Compound  Space group  Functional  Remark  ω_max(Γ) [cm-1]
AgInSiTe4  I-4, no. 82  ML-r2SCAN+rVV10  without LO-TO splitting  347
Ba3Ca6V4P2O24  P2_1/m, no. 11  ML-r²SCAN  without LO-TO splitting  1075
Co5Zn3  Cmmm  ML-r²SCAN  without LO-TO splitting  283
CuMoF6  R-3, no. 148  ML-r2SCAN+U  without LO-TO splitting  573
Tl2TeBr6  P2_1/c, no. 14  ML-r2SCAN+rVV10  without LO-TO splitting  196
sibirskite (CaBO2(OH))  -  ML-r²SCAN  without LO-TO splitting  3399
CaMg3Cl8  R-3m, no. 166  ML-r2SCAN+U+rVV10  without LO-TO splitting  351
Zr2Si5P3OsPt  P21  ML-r²SCAN  without LO-TO splitting  472
AlHfVO6  Pc, no. 7  ML-r²SCAN  without LO-TO splitting  842
In2SiS4  C2/m, no. 12  ML-r²SCAN  without LO-TO splitting  380
Gd4Bi6O19  I23, no. 197  ML-r²SCAN  without LO-TO splitting  627
Li5InO4  Pmmn, no. 59  ML-HSE06  without LO-TO splitting  686
La2MnO6  C2/c  ML-r2SCAN+U  without LO-TO splitting  888
SrMg14SnO16  Pmmm, no. 47  ML-r2SCAN+U  without LO-TO splitting  690
HoCrO4Br  P-1, no. 2  ML-r2SCAN+U  without LO-TO splitting  983
Sr3Mg3Zr3Ti3N2  P1, no. 1  ML-r²SCAN  without LO-TO splitting  528